Properties predicted by machine learning for known or invented materials (not first-principles results):

crystal, space group, theory, elastic constant (C33) [GPa]
Ba2MnO4, "C2/c, no. 15", ML-r2SCAN+U, 183